ML-r2SCAN+rVV10 shifted to the HSE06 gap gives CsK9Sc4TcBr24 (R-3m) an onset of direct absorption at 1 per μm of 3.49 eV.